Predictions of a model fitted to DFT for materials that may not exist (not first-principles results)

Rh6Pd5B2 (P-62m) by ML-DFT-r2SCAN → bulk modulus B_0 218 GPa
copper(III) oxide (Cu2O3) (R-3c, rhombohedral) by ML-r2SCAN+rVV10 → m_h 1.8 m_0
NbAlF6 (P-1, triclinic) by ML-DFT-HSE06 → estimated VBM–CBM gap 2.2 eV
HfNH (Pm, monoclinic) by ML-DFT-r2SCAN → electron band mass 0.6 m_0
Bi2In4BeF8 (I-4m2, tetragonal) by ML-DFT-HSE06 → estimated VBM–CBM gap 1.1 eV
Sr5Ti2Ge3Pb5O20 (P2) by ML-DFT-HSE06 → high-frequency dielectric constant 4.6
Ag2TlICl2 (P21/m, monoclinic) by ML-HSE06+D3 → estimated VBM–CBM gap 3.2 eV
GaPtDy (Pnma, orthorhombic) by ML-DFT-r2SCAN (remark: 4f levels left out) → estimated VBM–CBM gap 0.0 eV
a-HfSiO4 covered by WSi by ML-DFT-r2SCAN (remark: a learned potential made the glass; this method failed a lab check) → metal gate effective work function 4.4 eV
HfMg2N2 (R-3m, rhombohedral) by ML-r2SCAN, quasi-harmonic to first order → r2SCAN-calculated average linear thermal expansivity at room temperature 10 ×10⁻⁶ K⁻¹
Ca3Co6Ni2Te3O20 (Pmmn), (201) surface by an ML model of the study of adsorption in HSE06+D4 (starting from r2SCAN's structures) → H adsorption energy (HSE06+D4) -1.3 eV
4H-SiC–a-Zn0.7Sc0.3O0.7N0.3 interface by ML-r2SCAN with hybrid band edges (remark: a learned potential made the glass; this method failed a lab check) → CBM of Zn0.7Sc0.3O0.7N0.3 relative to 4H-SiC -1.2 eV
amorphous Si-Sc-Sr-O-N (cation ratio Si:Sc:Sr = 36:35:29, N/(N+O) = 0.05) by ML-DFT-HSE06 (remark: a learned potential made the glass) → estimated band gap E_g including band-tail states 4.8 eV
Pt8Ir2Sc5Y5 (P4/mmm, tetragonal) by ML-DFT-r2SCAN → shear modulus 38 GPa
(001)-oriented PtErMgAs2 surface (C2/m, monoclinic) by an ML model of the study of adsorption in HSE06+D4 (starting from r2SCAN's structures) → H adsorption energy (HSE06+D4) 0.0 eV
Ba2SrFeN3 (I-42d) by ML-DFT-HSE06 → high-frequency dielectric constant 7.0
Li2SrCaBi2 (P-3m1) by ML-r2SCAN+rVV10 → electron band mass 0.4 m_0
Cmcm BaPd(010) on R-3 Zn2SiO4(21-31) by ML-r2SCAN+rVV10 with HSE06 band edges (remark: this method failed a lab check) → Schottky barrier Φ_n 0.9 eV
Hf(0001)–C54-type TiSi2(111) interface by ML-r2SCAN+rVV10 (remark: this method failed a lab check) → separation work 3.9 J m-2
Cs4Rb2Cu3F15 (I-4) by ML-DFT-r2SCAN → shear modulus 9 GPa
(101)-oriented DyTeO3Cl surface (Pnma, orthorhombic), from the bulk band edges by ML-DFT-r2SCAN (remark: 4f levels left out) → ionisation energy 7.7 eV
Ni3Fe3HfLa (P3m1, trigonal) by ML-DFT-r2SCAN → estimated VBM–CBM gap 0.0 eV
crystalline BiRuN2 on amorphous HfO2 with 4.5 O/nm² between them by ML-DFT-r2SCAN (remark: a learned potential made the glass; this method failed a lab check) → metal gate effective work function 5.0 eV
La6SO12 (R-3), La vacancy by ML-DFT-HSE06 (remark: further charges may be stable) → ε(1+/0) − E_v 1.3 eV